Learned estimates of DFT results for real and hypothetical materials (not simulated directly).

Ba<sub>4</sub>Sb<sub>2</sub>Te (space group #62); ML-DFT-HSE06; estimated band gap: 1.32 eV
Ca3LaGaSb4 (space group Cmcm); ML-DFT-PBEsol; estimated band gap: 0.00 eV